Estimates, from a fitted model

compound | ML-estimated static dielectric constant
R-3m Ba3BiO12Ta3 | 56
Au4Ba2PtS8Se | 13.0
Eu4O12Si3 | 11.2
Ba2Cl2CoO2 | 12.2
O3Sr2 | 12.1
Pbam B2Ga2O9Rh2 | 9.9
HfLiOSb | 29.6
Al3B4GaO12 | 8.9
B2H3NdO6 | 8.9
K2Nd2Zr0.12Ti2.88O10 | 54
Br5I | 5.6
Ca4NdTl3O10 | 17.8
ZnCu1.8Ni0.2O3 | 12.9
Na3KO2 | 9.6
Sr4GaSb0.01Ta0.99O8 | 18.0
Zn4P6OLi12 | 13.4
BBrO3Sr2 | 8.2
Pnma O6TaTbZr | 28.6
Bi3Ca4O10Tm | 20.7
Sn0.24Ge0.76Se | 31.4
Ba2CuI2O2 | 9.2
Ca3O4Sr | 13.2
NaRhS2O8 | 6.7
CaLa2O6Pd | 18.5